Compound  Space group  System  Functional  Remark  (+/0) thermodynamic transition level above the valence band edge [eV]
Rb<sub>2</sub>S<sub>2</sub>  No. 189  F substituting for S  ML-r2SCAN+rVV10 with HSE06 band edges  further charges may be stable  0.67
ordered Ba<sub>0.5</sub>SrCa<sub>0.5</sub>SiO<sub>4</sub>  No. 11  H substituting for O  ML-HSE06  further charges may be stable  4.57
IrF3  Im-3  Ir vacancy  ML-HSE06  further charges may be stable  0.10
ZnGeO<sub>3</sub>  No. 148  Al substituting for Zn  ML-r2SCAN with HSE06 band edges  further charges may be stable  4.46
GaSc<sub>2</sub>N<sub>3</sub>  No. 9  Fe substituting for Sc  ML-r2SCAN with HSE06 band edges  further charges may be stable  0.63
ZnSnP<sub>14</sub>  No. 62  Al substituting for P  ML-DD-RSH-CAM  further charges may be stable  0.46
ordered Th<sub>2</sub>Mg<sub>0.5</sub>Zn<sub>0.5</sub>BeN<sub>4</sub>  No. 149  Al substituting for Zn  ML-r2SCAN with HSE06 band edges  further charges may be stable  2.31
ZrW<sub>2</sub>O<sub>8</sub>  No. 164  O self-interstitial  ML-r2SCAN with HSE06 band edges  further charges may be stable  1.53
CaGeP2  I-42d  P on Ca's site  ML-HSE06  further charges may be stable  0.68
Al<sub>2</sub>BN<sub>3</sub>  No. 36  antisite Al on the B sublattice  ML-DD-RSH-CAM  further charges may be stable  0.74
Ba2SiSe4  Pnma  Mn on Si's site  ML-r2SCAN+rVV10 with HSE06 band edges  further charges may be stable  0.56
Li3PuO4  I4/mmm  La on Pu's site  ML-HSE06  further charges may be stable  0.63
SrSeO<sub>3</sub>  No. 11  Sc substituting for Sr  ML-r2SCAN with HSE06 band edges  further charges may be stable  3.40
Bi2S6O21  P-1  Br on O's site  ML-HSE06  further charges may be stable  3.20
Ag<sub>2</sub>Mo<sub>2</sub>O<sub>7</sub>  No. 2  Nb substituting for Mo  ML-HSE06  further charges may be stable  0.35
Zr<sub>3</sub>SiO<sub>8</sub>  No. 121  H substituting for O  ML-r2SCAN with HSE06 band edges  further charges may be stable  4.81
LuAu2CrS4  C2/c  Cl on S's site  ML-r2SCAN+rVV10 with HSE06 band edges  further charges may be stable  1.37
ordered MgTe<sub>0.75</sub>S<sub>0.25</sub>  No. 31  Br substituting for Te  ML-r2SCAN+rVV10 with HSE06 band edges  further charges may be stable  3.18
La<sub>10</sub>Se<sub>19</sub>  No. 86  Br substituting for Se  ML-HSE06  further charges may be stable  1.02
Li<sub>4</sub>SrP<sub>2</sub>  No. 166  La substituting for Sr  ML-HSE06  further charges may be stable  1.63
Ca<sub>2</sub>AgBiS<sub>4</sub>  No. 42  La substituting for Ca  ML-HSE06  further charges may be stable  1.28
Lu<sub>2</sub>WO<sub>6</sub>  No. 13  F substituting for O  ML-r2SCAN with HSE06 band edges  further charges may be stable  3.77
ZrP2S6  P42/m  Bi on S's site  ML-r2SCAN with HSE06 band edges  further charges may be stable  1.28
Ba<sub>2</sub>MgBi<sub>2</sub>  No. 36  Dy substituting for Mg  ML-r2SCAN+rVV10 with HSE06 band edges  further charges may be stable; 4f levels left out  0.97
ordered Ca<sub>3</sub>BiSb<sub>0.5</sub>P<sub>0.5</sub>  No. 14  antisite Bi on the P sublattice  ML-r2SCAN+rVV10 with HSE06 band edges  further charges may be stable  0.16
CuScS<sub>2</sub>  No. 156  Mg substituting for Sc  ML-DD-RSH-CAM  further charges may be stable  0.01
Sr<sub>2</sub>In<sub>2</sub>O<sub>5</sub>  No. 12  La substituting for Sr  ML-HSE06  further charges may be stable  3.04
Ba2TeAs2  Cmc21  S on As's site  ML-r2SCAN+rVV10 with HSE06 band edges  further charges may be stable  0.57
Ba<sub>2</sub>ScNbSnO<sub>7</sub>  No. 9  vacancy on the O sublattice  ML-DD-RSH-CAM  further charges may be stable  2.73
CuPN<sub>2</sub>  No. 122  Ga substituting for Cu  ML-r2SCAN with HSE06 band edges  further charges may be stable  2.25
ordered In<sub>0.5</sub>Al<sub>0.5</sub>N  No. 26  antisite N on the Al sublattice  ML-r2SCAN with HSE06 band edges  further charges may be stable  1.60
Y<sub>2</sub>Se<sub>3</sub>  No. 62  Zr substituting for Y  ML-HSE06  further charges may be stable  1.11